Machine-learning estimates, not calculations

hexagonal TaSi2(10-10)/tetragonal TiAl(001) junction
functional: surrogate r2SCAN+rVV10
interfacial work of separation: 4.62 J/m^2

cubic LaSe(100)/tetragonal CuInSe2(110) junction
functional: surrogate r2SCAN+rVV10
remark: this method failed a lab check: work of separation
interfacial work of separation: 1.24 J/m^2

hexagonal Nd(0001)/B2 NdZn(111) junction
functional: surrogate r2SCAN+rVV10
interfacial work of separation: 2.08 J/m^2

cubic CoSi2(111)/tetragonal Hf5Te4(110) junction
functional: surrogate r2SCAN+rVV10
interfacial work of separation: 1.49 J/m^2